According to ML-HSE06, Ge0.12As0.1Te0.68Se0.1 glass (remark: a learned potential made the glass) has an estimated Eg excluding tail states of 1.35 eV.
According to ML-r2SCAN+rVV10, Ni3Bi3Te4As4 [P42mc] has a formation energy per atom of -0.13 eV/atom.